Estimates, from a fitted model

For each compound: ML-estimated fundamental gap [eV]; ML-estimated formation enthalpy [eV/atom]
terbium trihydride = 2.51 -0.63
Cs2SnI5.22Cl0.78 = 1.35 -1.14
Li1.04In1.3Se1.96 = 2.00 -0.90
NaB0.6La0.4Ru2O6 = 0.36 -1.83
Al0.02Ga0.98As = 1.45 -0.41
Tl2FeGe3Te8 (P2_1) = 0.67 -0.21
Na3.76Li0.24MgGe2Se6 = 2.51 -1.04
LaZn3Sb3 = 0.07 -0.49
CsBi(TeO4)2 = 2.60 -1.32
Sr2ZnSe3 = 2.80 -1.79
Li2Pr3PdO3F9 = 2.64 -3.31
Ho0.75Tm0.25N = 1.73 -1.97
Br5OsRb3 = 1.70 -1.37
TeAsO = 1.41 -0.62
palladium sulfite = 2.60 -1.03
Sr3Bi0.9C0.1As = 0.70 -1.06
PbAl2Te4 = 1.34 -0.55
Co0.96Mn0.04Ge2S10P2 = 2.35 -0.41
dysprosium(III) selenide = 1.82 -2.10
Gd2Mg3LaP5 = 0.92 -1.27
GdSbSe2O8 = 4.14 -1.81
PbO0.005Te0.495Se0.35S0.15 = 0.32 -0.42
ZnSiP0.3Sb1.7 = 1.21 -0.11
Ga4SnSe6.3S0.7 = 2.46 -0.71
SrLa2MnMoO8 = 1.74 -3.01
Li0.8EuPCu0.2Se4 = 1.90 -1.06
Na2VGaGe2 = 0.33 -0.25
RbGaBr4 = 4.54 -1.45
Cs0.95K0.05GdZnTe3 = 2.09 -1.26
Dy3Ga0.7In0.3S6 = 2.70 -1.96
NF4IO4 (I4_1/a) = 3.95 -0.67
Ir0.67Se1.98S0.02 = 0.70 -0.39